{"compound": "RbIO4", "space_group": "I41/a", "method": "ML-r2SCAN meta-GGA", "remark": "without LO-TO splitting", "highest-frequency Γ mode without LO–TO splitting [cm⁻¹]": 865}
{"compound": "LuThSi2", "space_group": "C2/c, monoclinic", "method": "ML-r2SCAN meta-GGA", "electrical resistivity at 300 K [μΩ cm]": 50}
{"compound": "SiSe2", "space_group": "P21/c, monoclinic", "system": "N dopant on a Se site", "method": "ML-HSE06 hybrid DFT", "remark": "further charges may be stable", "charge-state transition level (1-/0) referenced to the VBM [eV]": 0.8}
{"compound": "SrAgCo2", "space_group": "Cmcm, orthorhombic", "method": "ML-r2SCAN+rVV10", "ΔHf [eV/atom]": 0.1}